Approximate values: calculated results with some random noise added.

Next is the complex formed by a Cl atom occupying a S lattice site and a Cl atom occupying a S lattice site in 2H-molybdenum disulfide (P6₃/mmc) (remark: at or just beyond a band edge in HSE06), where approximate hybrid DFT (HSE06) puts the E_CBM - E(0/−) at about -0.34 eV.
For a system consisting of a Mg atom occupying an Al lattice site in rhombohedral lanthanum aluminate (R3̄c), the approximate hybrid DFT (HSE06) E_CBM - E(+/0) is 5.32 eV.
The approximate hybrid DFT (HSE06) result for the E_CBM - E(−/2−) of the complex formed by a Sn atom occupying a Ge lattice site and a Ge vacancy in zincblende GeSi (an ordered alloy) (remark: Sn_Ge–v_Ge(-1) can rearrange into a lower defect; Sn_Ge–v_Ge(-2) can rearrange into a lower defect) is about 0.1 eV.
At the approximate hybrid DFT (HSE06) level, the E_CBM - E(2+/0) for the complex formed by an Al atom occupying a Zn lattice site and H in an interstitial position in zincblende zinc sulfide (F4̄3m) is about 2.0 eV.
For a system consisting of the complex formed by a Be atom occupying a Si lattice site and O in an interstitial position in 4H-silicon carbide (P6₃mc) (remark: Be_Si–O_i can rearrange into a lower defect), the approximate hybrid DFT (HSE06) E_CBM - E(−/2−) is about 1.52 eV.
For Ti on Si's site next to a vacancy of Si in beta-Si3N4 (P63/m) (remark: Ti_Si–v_Si(0) can rearrange into a lower defect; the host may rearrange around Ti_Si–v_Si(0); the host may rearrange around Ti_Si–v_Si(-1); Ti_Si–v_Si can rearrange into a lower defect), the E_CBM - E(0/−) expected from approximate hybrid DFT (HSE06) is about 5.18 eV.
For a system consisting of the complex formed by an Y atom occupying an Al lattice site and a Zr atom occupying an Al lattice site in corundum (alumina) (remark: some electrons of Y_Al–Zr_Al(-2) may be the host's own; some electrons of Y_Al–Zr_Al(-3) may be the host's own), the approximate hybrid DFT (HSE06) E_CBM - E(2−/3−) is 0.25 eV.
Entry for the complex formed by an Al atom occupying a Si lattice site and a Cl atom occupying a C lattice site in 4H-silicon carbide (P6₃mc): approximate hybrid DFT (HSE06) E_CBM - E(−/2−) = about -0.3 eV.
The predicted E_CBM - E(−/3−) for the complex formed by a Sc atom occupying a Hf lattice site and a Sr atom occupying a Hf lattice site in monoclinic hafnium oxide (remark: the host may rearrange around Sc_Hf–Sr_Hf(-1)), using approximate hybrid DFT (HSE06), is about 4.25 eV.
The approximate hybrid DFT (HSE06) number for the E_CBM - E(2+/0) of interstitial O in HfZrO4 (Pc, an ordered alloy) (remark: the host may rearrange around O_i(+2)) is about 5.2 eV.
We consider the complex formed by a F atom occupying an O lattice site and a Li atom occupying a Be lattice site in bromellite (beryllium oxide), for which the approximate hybrid DFT (HSE06) E_CBM - E(0/2−) is about 1.1 eV.
Modelling the complex formed by an Al atom occupying a Hf lattice site and a W atom occupying a Hf lattice site in HZO (HfZrO₄) (Pc, an ordered alloy) (remark: some electrons of Al_Hf–W_Hf(-4) may be the host's own; Al_Hf–W_Hf(-4) may not be converged; some electrons of Al_Hf–W_Hf(-5) may be the host's own; Al_Hf–W_Hf(-5) may not be converged) with approximate hybrid DFT (HSE06), one finds that the E_CBM - E(4−/5−) is 0.4 eV.
Evaluating the E_CBM - E(+/2−) for the complex formed by a Mg atom occupying a Zn lattice site and a Zn vacancy in IGZO (InGaZnO₄) (P2/m, an ordered alloy) (remark: the host may rearrange around Mg_Zn–v_Zn(+1); a lower state of Mg_Zn–v_Zn(+1) may be missing) with approximate hybrid DFT (HSE06) gives about 2.1 eV.
Checked the approximate hybrid DFT (HSE06) E_CBM - E(2+/+) for Bi on Si's site next to P on Si's site in diamond cubic Si (Fd-3m) and got about 0.47 eV.
At the approximate PBE0 level, the E_CBM - E(2+/0) for the complex formed by a F atom occupying an O lattice site and a Hf atom occupying a Ga lattice site in β-gallium oxide (C2/m) (remark: F_O–Hf_Ga(0) has rearranged away from the named sites; at or just beyond a band edge in HSE06) is about 0.46 eV.
Entry for the complex formed by a F atom occupying an O lattice site and a Sc vacancy in cubic scandium oxide (remark: the host may rearrange around F_O–v_Sc(+1)): approximate hybrid DFT (HSE06) E_CBM - E(+/2−) = about 3.8 eV.
